Neural-network predictions (not calculations).

Calculations on CaIr2TiB (space group I4mm) with ML-r²SCAN yield an estimated band gap of 0.00 eV. Calculations on the (11-24) surface plane of hexagonal BaO (baria) (space group P63/mmc, #194) (from the bulk band edges) with ML-r²SCAN yield an ionization potential of 3.11 eV. With an ML model of a learned potential, we obtain for amorphous Ga43Te41K16 a density of 4.84 g/cm³. Calculations on the (102) tetragonal Ti2N2Te surface (space group P4/nmm, #129) with ML-r²SCAN yield a work function of 4.72 eV. With ML-r²SCAN, we obtain for trigonal Zr7MgBa8O23 (space group P-3m1, #164) a hole mass of 2.96 m_e. With ML-r²SCAN, we obtain for monoclinic Hg2AgYCa2O6 (space group P21/m, #11) an electronic permittivity of 4.29. Calculations on the TiSi2(001) [Fddd]/WSe2(0001) interface with ML-r2SCAN+rVV10 with HSE06 band edges (remark: this method failed a lab check) yield an electron barrier of 0.38 eV. With ML-r2SCAN+rVV10, we obtain for PH30C40NO6 (space group P-1) an electron effective mass of 11.2 m_e. With ML-r2SCAN with HSE06 band edges, we obtain for B at the Si position (B_Si) in hexagonal MoSi2 (moly disilicide) (space group P6222, #180) (remark: further charges may be stable) a transition level above valence band (0/-1) of 0.00 eV. With ML-HSE06, we obtain for the (102) surface of Fr4TiSe4 (space group I-42m) (from the bulk band edges) an ionization potential of 4.23 eV. Calculations on the ZrNi2Si2/Ga2AsSb(001) contact with ML-r2SCAN with HSE06 band edges (remark: this method failed a lab check) yield an electron barrier of 0.17 eV. Calculations on Pnma Ca3SiO(110) on Pm-3m BaSnO3(100) with ML-r2SCAN+rVV10 with HSE06 band edges yield a valence offset (film less substrate) of 3.66 eV. With ML-HSE06 with spin–orbit coupling, we obtain for the In0.875Ga0.125As/Al0.25Ga0.75As0.5Sb0.5 heterojunction, (110) orientation, at the in-plane lattice constant of GaSb (remark: this method failed a lab check) a hole barrier from the first layer into the second of -0.30 eV. With ML-r2SCAN+rVV10, we obtain for P42/mnm RuO2(110) on P6322 BaAl2O4(0001) (remark: this method failed a lab check) a work of separation of 1.56 J/m². With ML-r2SCAN+rVV10 with HSE06 band edges, we obtain for ScN(100) on top of Sc2Te3(001) a valence offset (film less substrate) of -0.72 eV. With ML-r2SCAN+rVV10, we obtain for the (103) surface of LiGe2Te3 (space group Immm) a surface energy of 0.36 J/m2. With ML-r2SCAN, quasi-harmonic to first order, we obtain for Zn3Al4O9 (space group P1) a mean linear thermal expansion at 300 K by r2SCAN of 3.7 10⁻⁶/K. Calculations on rhombohedral PaLa6O12 (space group R-3, #148) with ML-r²SCAN yield a shear modulus of 48.2 GPa. With ML-r²SCAN, we obtain for the (011) monoclinic NbLi4Ba3N5 surface (space group P21/c, #14) a surface energy of 0.72 J/m2. Calculations on NdGaO2Se (space group P4mm) with ML-r²SCAN yield a shear modulus of 51 GPa. With an ML model of the study of adsorption in HSE06 (starting from r2SCAN's structures), we obtain for the (001) tetragonal W2MoTa2Sc2C5 surface (space group P4mm, #99) an adsorption energy of OH by HSE06 of -1.07 eV. With ML-r²SCAN, we obtain for Sb3Pt on an Al2O3 substrate (remark: a learned potential made the glass; this method failed a lab check) an effective work function of 4.73 eV. Calculations on orthorhombic NiYSrSe2S (space group Cmcm, #63) with ML-r²SCAN (remark: without LO-TO splitting) yield a highest zone-center phonon of 314 cm-1. With ML-r²SCAN, we obtain for Ce4Mn3Ag2PdS14 (space group Immm) a plasma frequency of 0.85 eV. Calculations on tetragonal Rh7Pt7Co8Ga14V3 (space group P-4m2, #115) with ML-r²SCAN yield a shear modulus of 72 GPa. With ML-r2SCAN+U, we obtain for monoclinic Ni5Li2O10 (space group C2/m, #12) a hole mass of 3.7 m_e. With ML-r²SCAN, we obtain for amorphous In69Si26Sb5 (remark: a learned potential made the glass) a static dielectric constant of 24.5. With ML-r2SCAN+rVV10, we obtain for amorphous Al2O3–La2O3–HfO2 (49.5 mol% Al2O3, 41 mol% La2O3, 9.5 mol% HfO2) (remark: a learned potential made the glass) a Young's modulus of 99 GPa. Calculations on AuCu3S2 (space group Ibam) with ML-r²SCAN yield a hole mass of 0.73 m_e. Calculations on Fe15InSi16As32 (space group I-4) with ML-r2SCANh yield an estimated band gap of 0.10 eV. Calculations on the Sn/3C-SiC(001) contact with ML-r2SCAN with HSE06 band edges (remark: this method failed a lab check) yield an electron barrier of 0.41 eV. Calculations on GaAu (space group P4/mmm) with ML-r²SCAN yield an estimated band gap of 0.00 eV.